## amorphous Ge$_{29}$Sb$_{7}$S$_{49}$Se$_{15}$
ML-r²SCAN+D3 results
remark: a learned potential made the glass
estimated bandgap without tail states: 2.09 eV

## (114)-oriented W$_{2}$NbAl$_{5}$ surface (space group I4/mmm, no. 139)
ML-r2SCAN meta-GGA results
work function φ: 4.55 eV

## Pd$_{5}$C$_{3}$Bi (space group P-3, no. 147)
ML-r²SCAN, quasi-harmonic to first order results
r2SCAN-calculated average linear thermal expansivity at T = 300 K: 10.8 10⁻⁶/K

## R-3m LiPb(11-20) on R-3c IrF3(0001)
ML-r²SCAN+rVV10 with HSE06 band edges results
remark: this method failed a lab check
electron Schottky barrier: 1.52 eV